Estimates for ideal, clean interfaces

- Pm-3m LaZn(111) on R-3 CaSnO3(0001): surrogate r2SCAN+rVV10 (remark: this method failed a lab check: work of separation) work of separation W_sep 1.49 J/m2
- film of La(0001) [P6₃/mmc] on ZnS(101̄0) [P6₃mc]: surrogate r2SCAN+rVV10 (remark: this method failed a lab check: work of separation) work of separation W_sep 1.89 J/m2